ML estimates (not first-principles results).

double perovskite NbYSr2O6 by ML-r²SCAN+SOC => valence spin splitting 0.00 meV
C10H10Te8 (space group P-1) by ML-r²SCAN+SOC => valence spin splitting 0.00 meV
C13H11BrN2Se3S (space group P21) by ML-r²SCAN+SOC => valence spin splitting 7.39 meV
Ba5TiN4F2 (space group Amm2) by ML-r²SCAN+SOC => valence spin splitting 0.92 meV
Nb3TaCl9O4F3 (space group C2) by ML-r²SCAN+SOC => valence spin splitting 2.00 meV
Ag2CrO7Se (space group P21) by ML-r²SCAN+SOC => valence spin splitting 6.29 meV
lead yttrium silver selenide (PbYAgSe3) (space group C2/m) by ML-r²SCAN+SOC => valence spin splitting 0.00 meV
rubidium lead oxide (Rb2PbO3) (space group Cmcm) by ML-r²SCAN+SOC => valence spin splitting 0.00 meV
sodium gold fluoride (NaAuF6) (space group R-3) by ML-r²SCAN+SOC => valence spin splitting 0.00 meV
SnMgP2O7 (space group P-1) by ML-r²SCAN+SOC => valence spin splitting 0.00 meV
Al2Li4As5HO18 (space group I-42m) by ML-r²SCAN+SOC => valence spin splitting 0.01 meV
HfBa5N4F2 (space group Amm2) by ML-r²SCAN+SOC => valence spin splitting 4.02 meV